Neural-network predictions for materials that may not exist (not simulated directly):

When AlGaN2(000-1) with a Pt2Sn3 overlayer is calculated with ML-r²SCAN, the interface energy is 1.99 J/m².
We ran ML-r²SCAN+U on Ti2FeUO6 (I4/mmm) and found that its formation energy is -3.00 eV/atom.
When amorphous Zr37Ti36W27 is calculated with ML-r²SCAN (remark: a learned potential made the glass), the density is 8.72 g/cm³.
When a (110) slab of SeH4HCO2 (Pc, monoclinic) is calculated with ML-r²SCAN+rVV10, the surface energy is 0.20 J/m2.
We ran ML-r²SCAN on CsScHf7O16 (P1, triclinic) (remark: without LO-TO splitting) and found that its highest zone-center phonon frequency is 781 cm-1.
When a (021) slab of Zr8O2N3 (C2/m, monoclinic) is calculated with ML-r²SCAN+rVV10, the surface energy is 2.17 J/m2.
When the Hg0.125Cd0.875S0.625Se0.375–Zn0.625Mg0.375Se0.25Te0.75 heterointerface, strained to GaSb (110) is calculated with ML-HSE06 + SOC (remark: this method failed a lab check), the hole barrier from the first layer into the second is -0.56 eV.
When a (01-15) slab of ScAgO2 (R-3m, rhombohedral) is calculated with an ML model of the study of adsorption in HSE06 (starting from r²SCAN's structures), the adsorption energy of OH by HSE06 is 1.14 eV.
When monolayer PdSe2 on TiSe2 is calculated with ML-r²SCAN+rVV10, the unrelaxed work of separation is 0.28 J/m².
We ran ML-r²SCAN on Cr2Ni6Pt (C2/m, monoclinic) and found that its formation energy is -0.02 eV/atom.
We ran ML-r²SCAN on MgGeS2 (R-3m, rhombohedral) and found that its hole mass is 0.49 m_e.
When ScCu4Mg (F-43m) is calculated with ML-r²SCAN, the shear modulus is 55 GPa.
We ran ML-RPBE on the (001) surface of ZrCrN (P4/nmm) and found that its adsorption energy of O by RPBE is 0.36 eV.
When BaRhReO6 (P312) is calculated with ML-r²SCAN, with HSE06's ε∞, the static dielectric constant is 16.7.
When amorphous B73Ca19Al8 oxide is calculated with ML-r²SCAN (remark: a learned potential made the glass), the static dielectric constant is 6.03.
When the KNbO3–Sr0.5Ca0.5Zr0.75Ti0.25O3 heterointerface, strained to Ca0.5Pb0.5ZrO3 (001) is calculated with an ML model of a dielectric-dependent hybrid + SOC (remark: this method failed a lab check), the hole barrier from the first layer into the second is 0.52 eV.
When a neutral vacant C site in SiNb3C4 (R-3m, rhombohedral) (carbon-rich environment) is calculated with ML-r²SCAN, the formation energy is -0.62 eV.
We ran ML-r²SCAN+U on a (01-12) slab of Li4Mn3O8 (R32, rhombohedral) and found that its ionization energy is 5.77 eV.
When amorphous Sr52Al34Ti14 oxide is calculated with ML-r²SCAN (remark: a learned potential made the glass), the formation energy is -3.17 eV/atom.
We ran ML-r²SCAN on Sc4RuAg2 (C2/m, monoclinic) and found that its shear modulus is 30.3 GPa.
We ran ML-r²SCAN with HSE06's shift on amorphous As44S25Ga24Se7 (remark: a learned potential made the glass; this method failed a lab check) and found that its estimated Tauc gap is 1.33 eV.
When the orthorhombic BiVO4(010)/ThSiO4(110) interface, coincidence cell 3 is calculated with ML-r²SCAN+rVV10 (remark: this method failed a lab check), the work of separation is 1.17 J/m².
We ran ML-r²SCAN on a crystalline Zr3Be/amorphous HfO2 stack (remark: a learned potential made the glass; this method failed a lab check) and found that its effective work function is 3.55 eV.
We ran ML-HSE06 + SOC on the MgS1−xSex (x = 0.125)–ZnSe heterointerface, strained to Ge (110) (remark: this method failed a lab check) and found that its hole barrier from the first layer into the second is -1.41 eV.
We ran ML-r²SCAN on a (001) slab of YCuGe (P4/nmm, tetragonal) and found that its surface energy is 1.00 J/m2.
When ScHf4NbSi4 (P4/m, tetragonal) is calculated with ML-r²SCAN, the mean linear thermal expansion at 300 K is 7.3 ppm/K.
We ran ML-r²SCAN with HSE06 band edges on P on Se's site in CdBeSe2 (Pna21) (in the growth that favours it most) (remark: further charges may be stable) and found that its formation energy with Fermi level in mid gap is 0.62 eV.
When amorphous Al2O3-La2O3 (molar ratio 71:29) is calculated with ML-r²SCAN+rVV10 (remark: a learned potential made the glass), the formation energy is -3.41 eV/atom.
We ran ML-r²SCAN on K2LiSbO4 (I-4, tetragonal) (evaluated at temperature T = 300 K) and found that its isotopically pure lattice thermal conductivity is 1.27 W/(m K).
We ran ML-r²SCAN+rVV10 on the InVO4(001)/trigonal SiO2(10-11) interface, coincidence cell 2 (remark: this method failed a lab check) and found that its work of separation is 2.44 J/m².
When Ru(0001) bonded to YF3(010) (β-YF3 type) is calculated with ML-r²SCAN+rVV10 (remark: this method failed a lab check), the work of separation is 0.53 J/m².
We ran ML-r²SCAN on a neutral vacant As site in VCuAs2 (P4/nmm, tetragonal) (arsenic-rich environment) and found that its formation energy is 1.33 eV.